Approximate values from a learned model:

Calculations on the Ti2CCl2/1L MoSe2 contact with ML-r2SCAN+rVV10 with HSE06 band edges (remark: this method failed a lab check) yield an electron barrier of 0.92 eV.